amorphous B49Hf39Ge6Ti6 oxide was studied in ML-r2SCAN+rVV10 (remark: a learned potential made the glass), where its formation energy equals -3.02 eV/atom. Within ML-r2SCAN+rVV10, amorphous As68Zn24W8 oxide (remark: a learned potential made the glass) is found to have a formation energy of -1.63 eV/atom. Within ML-r2SCAN+rVV10, amorphous Al41Si35Nb14Co10 oxide (remark: a learned potential made the glass) is found to have a formation energy of -2.94 eV/atom. Within ML-r2SCAN meta-GGA, molybdenum-yttrium-titanium glass (75 at.% Mo, 18 at.% Y and 7 at.% Ti) (remark: a learned potential made the glass) is found to have a formation energy of 0.31 eV/atom. amorphous silicon-arsenic-tellurium-sulfur (13 at.% Si, 3 at.% As, 79 at.% Te and 5 at.% S) was studied in ML-r2SCAN+rVV10 (remark: a learned potential made the glass), where its formation energy equals 0.03 eV/atom. Within ML-r2SCAN+rVV10, amorphous Nb53Si47 oxide (remark: a learned potential made the glass) is found to have a formation energy of -2.89 eV/atom. amorphous Hf47C37H16 at 2.650 g/cm³ was studied in ML-r2SCAN+rVV10 (remark: a learned potential made the glass), where its formation energy equals -0.42 eV/atom. amorphous Fe65P27B6Nb2 was studied in ML-r2SCAN meta-GGA (remark: a learned potential made the glass), where its formation energy equals -0.16 eV/atom. amorphous Si28.1Sr7.9O64 was studied in ML-r2SCAN+rVV10 (remark: a learned potential made the glass), where its formation energy equals -3.07 eV/atom. Within ML-r2SCAN+rVV10, amorphous Mo31Nb65Se4 (remark: a learned potential made the glass) is found to have a formation energy of 0.11 eV/atom. Within ML-r2SCAN+rVV10, amorphous As41Se39S20 (remark: a learned potential made the glass) is found to have a formation energy of -0.03 eV/atom. cobalt-iron-silicon-boron glass (38 at.% Co, 35 at.% Fe, 7 at.% Si and 20 at.% B) was studied in ML-r2SCAN meta-GGA (remark: a learned potential made the glass), where its formation energy equals -0.04 eV/atom.